{"compound": "O-terminated diamond(111)/Ti2Ga interface", "method": "ML-DFT (r2SCAN)", "interface energy [J/m^2]": -6.29}
{"compound": "InGaAs2(001)/Lu3Si5 interface", "method": "ML-DFT (r2SCAN)", "interface energy [J/m^2]": 0.11}
{"compound": "ZnO(0001)/HfSn interface", "method": "ML-DFT (r2SCAN)", "interface energy [J/m^2]": -3.23}
{"compound": "c-BN(001)/YAg interface", "method": "ML-DFT (r2SCAN)", "interface energy [J/m^2]": 2.02}